Predictions of a model fitted to DFT for known or invented materials (not calculations).

We ran ML-DFT-r2SCAN on As₂GeSr in I4̄2d and found that its sound velocity vT (shear mode) is 1.77 km/s.
We ran ML-DFT-r2SCAN on the Al-Cu-In compound AlCu₂In₂ in C2/m and found that its sound velocity vT (shear mode) is 2.18 km/s.
When the Ta-Cu-In compound TaCuIn₂ in P4/mmm is calculated with ML-DFT-r2SCAN, the sound velocity vT (shear mode) is 2.40 km/s.
When tantalum nickel sulfide (Ta₂NiS₆) in I422 is calculated with ML-r2SCAN+rVV10, the sound velocity vT (shear mode) is 2.03 km/s.
We ran ML-DFT-r2SCAN on Al₂CrCuIr₂Ti₂ in P4̄m2 and found that its sound velocity vT (shear mode) is 3.07 km/s.
We ran ML-DFT-r2SCAN on the Lu-Mo-Al compound Lu₂Mo₂Al in C2/c and found that its sound velocity vT (shear mode) is 2.31 km/s.
When yttrium manganese silicide (YMn₄Si₈) in Immm is calculated with ML-DFT-r2SCAN, the sound velocity vT (shear mode) is 4.56 km/s.
We ran ML-DFT-r2SCAN on Cu₉Fe₁₂Pt₇Sb in Pm and found that its sound velocity vT (shear mode) is 2.19 km/s.
When gadolinium rhodium boride (GdRh₃B₂) in P6/mmm is calculated with ML-DFT-r2SCAN, the sound velocity vT (shear mode) is 3.26 km/s.
When HN₂Zr₄ in C2/m is calculated with ML-DFT-r2SCAN, the sound velocity vT (shear mode) is 3.74 km/s.
We ran ML-DFT-r2SCAN on Sc3NiIr2Al3 in P-62m and found that its sound velocity vT (shear mode) is 2.22 km/s.
When Y2Se in P4/nmm is calculated with ML-r2SCAN+rVV10, the sound velocity vT (shear mode) is 2.80 km/s.
We ran ML-DFT-r2SCAN on Ge₃P₂Pt in P1 and found that its sound velocity vT (shear mode) is 3.33 km/s.
We ran ML-DFT-r2SCAN on Lu7Ni7HRu3Pb7 in R-3m and found that its sound velocity vT (shear mode) is 1.95 km/s.
We ran ML-DFT-r2SCAN on the Sc-Pt-Au compound Sc₂PtAu in P2₁/m and found that its sound velocity vT (shear mode) is 1.83 km/s.
When Sr2Pd4SnSb3 in P-4m2 is calculated with ML-DFT-r2SCAN, the sound velocity vT (shear mode) is 1.71 km/s.
We ran ML-DFT-r2SCAN on strontium calcium nickel nitride (Sr₂Ca₂Ni₃N₅) in C2/m and found that its sound velocity vT (shear mode) is 2.99 km/s.
We ran ML-DFT-r2SCAN on the Co-Cu-Ni-Pd compound Co₂Cu₄Ni₅Pd₅ in P6̄m2 and found that its sound velocity vT (shear mode) is 2.56 km/s.
We ran ML-DFT-r2SCAN on YAgCu in Imm2 and found that its sound velocity vT (shear mode) is 1.71 km/s.
We ran ML-DFT-r2SCAN on strontium niobium selenide (SrNbSe₃) in Pnma and found that its sound velocity vT (shear mode) is 2.22 km/s.
We ran ML-DFT-r2SCAN on Rh3B in I-4 and found that its sound velocity vT (shear mode) is 2.44 km/s.
When SrBr₂ (strontium bromide) in P6₃mc is calculated with ML-r2SCAN+rVV10, the sound velocity vT (shear mode) is 1.31 km/s.
When the Mg-Ru-Cr compound Mg₄RuCr₃ in Pmm2 is calculated with ML-DFT-r2SCAN, the sound velocity vT (shear mode) is 3.11 km/s.
We ran ML-r2SCAN+rVV10 on copper manganese tin telluride (Cu₂MnSnTe₄) in I4̄2m and found that its sound velocity vT (shear mode) is 1.82 km/s.